Output of a DFT surrogate for real and hypothetical materials

Calculations on MgGeBi<sub>2</sub> (No. 160) with ML-r²SCAN+rVV10 yield a bulk modulus of 41.1 GPa.
With ML-r2SCAN meta-GGA, we obtain for ScRh<sub>3</sub>Zn<sub>2</sub> (No. 164) a bulk modulus of 178 GPa.